Approximate values from a learned model for known or invented materials:

Compound  Symmetry  Case  Theory  Remark  Result
Zr14Sc7GaFe6Cu7  P321, no. 150  -  ML-r2SCAN  -  Drude plasma frequency 1.88 eV
scandium orthoarsenate  I41/amd, no. 141  (100) surface  ML-r2SCAN  -  valence band maximum below the vacuum level 8.09 eV
Ge3O4  P42/mbc  Cl on O's site  ML-r2SCAN with HSE06 band edges  further charges may be stable  transition level ε(1+/0) measured from the VBM 2.29 eV
Rb2TeCl6(110) with a GaSb(110) overlayer  -  -  ML-r2SCAN+rVV10  this method failed a lab check  ideal work of separation 0.31 J/m^2
amorphous Hf41Cu31Sr28 oxide  -  -  ML-r2SCAN with HSE06's shift  a learned potential made the glass; this method failed a lab check  predicted optical gap E_opt from Tauc extrapolation 4.19 eV
BiAs2Te4  R-3m, no. 166  (0001) surface  ML-r2SCAN+rVV10  -  surface formation energy 0.17 J/m^2
Ba5Co4GeO14  P21  -  ML-r2SCAN+U  -  ΔEf -2.12 eV atom⁻¹
potassium beryllium phosphide (KBe4P3)  P4/mmm, no. 123  -  ML-r2SCAN  -  bulk modulus B0 57 GPa
calcium mercury fluoride (CaHg2F6)  P-62m, no. 189  (10-10) surface  ML-r2SCAN+rVV10  -  surface formation energy 0.67 J/m^2
amorphous Fe39Hf35Ba26 oxide  -  -  ML-r2SCAN  a learned potential made the glass  zero-frequency dielectric constant 15.0
In0.0625Al0.9375As0.1875P0.8125/In0.25Al0.75As on GaAs(001)  -  -  ML-HSE06 + spin-orbit coupling  this method failed a lab check  conduction-band offset (In0.25Al0.75As minus In0.0625Al0.9375As0.1875P0.8125) 0.37 eV
La2BiTh2SbO2NH  Pmm2, no. 25  -  ML-HSE06  -  predicted bandgap energy 0.15 eV
potassium strontium promethium telluride (KSr2PmTe4)  Cmmm, no. 65  neutral Te vacancy defect, Te-rich chemical potentials  ML-r2SCAN+rVV10  -  ΔEf 4.48 eV
amorphous Si0.87Al0.13O0.478N0.971  -  -  ML-r2SCAN+rVV10  a learned potential made the glass  material density 2.91 g/cm³
amorphous Si26.4Y6.2Sc2.1O65.3  -  -  ML-HSE06  a learned potential made the glass  predicted energy gap including band tails 5.90 eV
yttrium manganese nickel boride (Y9Mn26Ni13B6)  P3m1, no. 156  -  ML-r2SCAN  -  bulk modulus B0 99 GPa